Estimates, from a fitted model

For each compound: ML-estimated average volume per atom [Å³ per atom]; ML-estimated coefficient of thermal conductivity [W/mK]; ML-estimated energy of formation [eV per atom]
Sr2MoO5 (strontium molybdenum oxide): 14.79, 1.9, -2.8
Ho3Ge4Ru2: 19.07, 4.2, -0.8
LiBH8N2F6 (No. 225): 8.44, 1.4, -1.7
Sr0.63Zn0.37O (strontium zinc oxide): 14.78, 2.4, -2.6
NdRh3B4O12: 10.16, 5.8, -2.2
Cs12MnSn8O4 (cesium manganese tin oxide) (No. 14): 38.3, 0.66, -0.8
Fe3ReO8 (iron rhenium oxide): 10.71, 6.3, -1.7
DyIrO (dysprosium iridium oxide): 14.87, 12, -2.1
V2MoO6 (vanadium molybdenum oxide): 10.30, 5.5, -2.3
SrP2(HO2)4: 10.71, 1.2, -2.2
Er3MgC (erbium magnesium carbide): 23.3, 2.2, -0.38
NaH2F0.05Cl0.95O5: 11.24, 1.4, -0.80
Sr5HN3: 21.3, 2.1, -0.73
Pr5InGa2S2O10: 15.76, 2.4, -3.0
K0.98Cu0.02BiS2: 27.4, 0.9, -0.79
Hf-Cu compound HfCu2: 14.97, 24, -0.18
KNa3Dy2S5: 24.2, 1.5, -1.9
LiTaSi2 (lithium tantalum silicide): 14.22, 22, -0.42
ErTmW2O9 (erbium thulium tungsten oxide): 12.66, 2.4, -3.0
Nd2SrAl2S7: 22.2, 0.9, -2.0
ZnCd2P2H2S10 (No. 14): 20.6, 1.1, -0.51
W3C6O6F11: 14.99, 2.6, -1.6
Sr(V3Se4)2: 19.56, 2.2, -1.1
Dy3Sb4Pt3: 22.4, 1.8, -1.1